Estimates, from a fitted model

For each compound: ML-estimated band gap [eV]; ML-estimated θ_D [K]; ML-estimated incompressibility [GPa]
Bi2ClI0.9Br0.1O2: 1.90 169 43.3
MgSrPt2O6: 1.95 381 156
Ge2HgNa2S6: 2.69 203 26.0
K5Sn5S17Ni4H4N: 1.78 226 25.1
Ge0.16Sn0.84S: 1.28 222 33.6
Sr0.1Ca1.9MgSi2O7: 6.99 537 102
Ni0.8Fe0.2In2O4: 2.64 409 176
Na0.8Zn0.2Ge1.7Ga0.3N3: 3.21 554 139
Sr2NdInS5 (Cmc2_1, no. 36): 2.79 275 56
Bi0.85Sb1.15Te2S: 0.31 178 42.4
Cs4CaCl6 (P4/mnc, no. 128): 7.50 158 16.2
Mg2Pb0.25Ge0.75: 0.39 406 50
Ba2TmTaO6: 4.47 430 157
EuScKS3 (Cmcm): 1.96 285 46.6
CsTl0.9Br0.04Cl2.96: 2.43 134 17.1
SbPdAs0.9Bi0.1S5: 1.33 199 23.8
KTi2N3: 1.45 510 117
Na4Ti2Te3O14: 3.36 459 80
MgBr1.7F0.3: 6.38 220 25.0
Y2ZnTe4: 0.97 194 42.7
Ga2SiSnO6: 3.73 403 80
As0.556In0.91Ga0.09Sb0.444: 0.22 226 56
Li2CdGeSe4: 2.20 227 40.8
BaCeAgS3: 2.10 241 51
Ce0.85La0.15CClN2: 3.33 326 69
K2InCrTe4: 0.91 148 19.6
AgLiZnS1.9O0.1: 2.51 282 56
AlTa4S8: 0.34 305 112
Al1.73Ga0.27O3: 8.05 911 240
Fe0.98Hg0.02Sb2Te: 0.33 221 54
ZrTl2I6: 2.17 106 14.3
Cs0.07Cu0.93O: 1.30 302 75